Estimates, from a fitted model

Each compound, then its ML-estimated enthalpy of formation from the elements [eV/atom]
Ca2Ga, -0.40
lithium tetrabromopalladate, -1.26
ZrFeAg2S4, -0.86
SrCo, 0.08
EuBr2, -2.38
SbF5, -2.26
Ta0.08Nb4.92S4, -0.99
NaH2ClO, -1.46